{"compound": "largely disordered Cr₃Nb/amorphous Al₂O₃ interface", "method": "ML-DFT-r2SCAN", "remark": "a learned potential made the glass", "work of adhesion W_ad for rigid separation [J m-2]": 3.38}
{"compound": "amorphous Ti₃₃Si₁₃Se₅₄", "method": "ML-r2SCAN+rVV10", "remark": "a learned potential made the glass", "formation energy relative to the pure elements [eV per atom]": -0.86}
{"compound": "SnV₂O₇", "space_group": "Pa3̄, no. 205", "system": "Fe_Sn center", "method": "an ML model of the study of a defect (r2SCAN, against HSE06's band edges)", "remark": "further charges may be stable", "defect formation energy for a midgap Fermi level, minimized over the allowed atomic chemical potentials [eV]": 1.27}
{"compound": "(100)-oriented C₇H₉Cl₃GaN surface", "space_group": "P1̄, no. 2", "system": "from the bulk band edges", "method": "ML-r2SCAN+rVV10", "ionisation energy [eV]": 6.93}
{"compound": "V₃Pd on top of Si(110), with Se segregation", "method": "ML-r2SCAN with HSE06 band edges", "remark": "this method failed a lab check", "n-type Schottky barrier height [eV]": 0.39}
{"compound": "ScTi₁₂NbIn₃", "space_group": "C2/m, no. 12", "method": "ML-DFT-r2SCAN", "bulk modulus B_0 [GPa]": 104}
{"compound": "NbS on top of GaN(101̄0)", "method": "ML-r2SCAN with HSE06 band edges", "remark": "this method failed a lab check", "n-type Schottky barrier height [eV]": 0.84}
{"compound": "two-layer HfSiTe", "method": "ML-r2SCAN+rVV10", "remark": "this method failed a lab check", "work of separation W_sep [J m-2]": 0.442}
{"compound": "(102̄)-oriented K₂SrF₄ surface", "space_group": "P2₁/c, no. 14", "method": "ML-DFT-r2SCAN", "ionisation energy [eV]": 6.59}
{"compound": "Fr₂YbKBr₆", "space_group": "Fm3̄m, no. 225", "method": "ML-r2SCAN+rVV10", "ΔH_f [eV per atom]": -2.01}
{"compound": "ML ZrS₃ in contact with Ti₂CCl₂", "method": "ML-r2SCAN+rVV10", "work of adhesion W_adh for rigid separation [J m-2]": 0.28}
{"compound": "rock-salt TmN(100) on top of cubic Mg₃NF₃(100)", "method": "ML-r2SCAN+rVV10 with HSE06 band edges", "remark": "4f levels left out", "ΔE_v (film relative to the substrate) [eV]": 2.00}